According to ML-HSE06 hybrid DFT, a neutral vacancy on the O sublattice in AlAsGeO₆ (P312) (in the oxygen-rich limit) has a formation energy of 4.12 eV.

According to ML-r2SCAN meta-GGA, a neutral Se vacancy in MgAlAsSe (R3m) (Se-rich) has a formation energy of 4.41 eV.

At the ML-r2SCAN+rVV10 level, a neutral vacancy on the Pd sublattice in Bi₅Ca₇P₂Pd₂Sr₂ (P1̄) (in the palladium-rich limit) shows a formation energy of 1.05 eV.

According to ML-r2SCAN+rVV10, a neutral vacancy on the Cs sublattice in AlCsHgTe₃ (C2/c) (in the cesium-rich limit) has a formation energy of 3.54 eV.